Within ML-r2SCAN+rVV10 with HSE06 band edges, CoAl(110) on La-ended La₂SiO₅(010) is found to have an n-type Schottky barrier height of 2.35 eV. Within ML-r2SCAN+rVV10 with HSE06 band edges, Ga(010) on SnO2-ended BaSnO₃(001) is found to have an n-type Schottky barrier height of -0.29 eV. Pt₃Sn(111) on ZnO(101̄0) was studied in ML-r2SCAN+rVV10 with HSE06 band edges, where its n-type Schottky barrier height equals 0.49 eV. Within ML-r2SCAN+rVV10 with HSE06 band edges, CuZn(110) on Li₃PO₄(010) is found to have an n-type Schottky barrier height of 4.50 eV. Within ML-r2SCAN+rVV10 with HSE06 band edges, Sb(0001) on YPO₄(100) is found to have an n-type Schottky barrier height of 3.70 eV. Within ML-r2SCAN+rVV10 with HSE06 band edges, Tl(0001) on CaTiO₃(100) is found to have an n-type Schottky barrier height of 0.19 eV. Cr(110) on BaSO4(001) (baryte structure) was studied in ML-r2SCAN+rVV10 with HSE06 band edges, where its n-type Schottky barrier height equals 3.25 eV. Within ML-r2SCAN+rVV10 with HSE06 band edges, K(110) on La-ended La₂SiO₅(010) is found to have an n-type Schottky barrier height of 1.26 eV. Pd(001) on ZrSiO₄(101) was studied in ML-r2SCAN+rVV10 with HSE06 band edges, where its n-type Schottky barrier height equals 3.60 eV. Ni(001) on CaTiO₃(100) was studied in ML-r2SCAN+rVV10 with HSE06 band edges, where its n-type Schottky barrier height equals 0.25 eV. Within ML-r2SCAN+rVV10 with HSE06 band edges, Rh(111) on baddeleyite-type ZrO₂(001) is found to have an n-type Schottky barrier height of 1.75 eV. Pd(001) on TiO2-ended SrTiO₃(001) was studied in ML-r2SCAN+rVV10 with HSE06 band edges, where its n-type Schottky barrier height equals 0.77 eV. Within ML-r2SCAN+rVV10 with HSE06 band edges, Zr(0001) on LaInO3(100) (orthorhombic perovskite structure) is found to have an n-type Schottky barrier height of 0.60 eV. In(101) on corundum-type Al₂O₃(112̄0) was studied in ML-r2SCAN+rVV10 with HSE06 band edges, where its n-type Schottky barrier height equals 2.76 eV. Within ML-r2SCAN+rVV10 with HSE06 band edges, V(110) on KBr(001) (rock salt structure) is found to have an n-type Schottky barrier height of 1.10 eV. Within ML-r2SCAN+rVV10 with HSE06 band edges, Ru(0001) on BaF₂(111) is found to have an n-type Schottky barrier height of 3.39 eV. Co(0001) on SrHfO3(001) (orthorhombic perovskite structure) was studied in ML-r2SCAN+rVV10 with HSE06 band edges, where its n-type Schottky barrier height equals 1.97 eV. Within ML-r2SCAN+rVV10 with HSE06 band edges, Be(0001) on PbF₂(110) is found to have an n-type Schottky barrier height of 2.46 eV. TiN(001) on V2O5(001) (shcherbinaite structure) was studied in ML-r2SCAN+rVV10 with HSE06 band edges, where its n-type Schottky barrier height equals 0.44 eV. Nb(110) on corundum-type Ga₂O₃(011̄2) was studied in ML-r2SCAN+rVV10 with HSE06 band edges, where its n-type Schottky barrier height equals 0.63 eV. Within ML-r2SCAN+rVV10 with HSE06 band edges, Sn(100) on ZrO2(101) (tetragonal zirconia structure) is found to have an n-type Schottky barrier height of 1.46 eV. Within ML-r2SCAN+rVV10 with HSE06 band edges, La(001) on rutile-type GeO₂(100) is found to have an n-type Schottky barrier height of -0.01 eV. W(110) on Na₂O(111) was studied in ML-r2SCAN+rVV10 with HSE06 band edges, where its n-type Schottky barrier height equals 2.50 eV. Within ML-r2SCAN+rVV10 with HSE06 band edges, Sb(0001) on corundum-type Al₂O₃(011̄2) is found to have an n-type Schottky barrier height of 4.69 eV.